# Predictions of a model fitted to DFT for real and hypothetical materials (not calculations)

We ran ML-r²SCAN shifted to the HSE06 gap on orthorhombic Sm4GaSbS9 (Aea2, orthorhombic) and found that its zero-frequency electronic refractive index is 2.6.